Output of a DFT surrogate for possibly hypothetical materials.

With ML-r²SCAN+U, we obtain for Sc2K4O5(20-1) surface in No. 11 a tensile surface stress τ averaged over in-plane directions of 0.4 N/m.

With ML-HSE, we obtain for MgY2S4(001) surface in No. 62 (from the bulk band edges) an E_vac − E_CBM of 3.4 eV.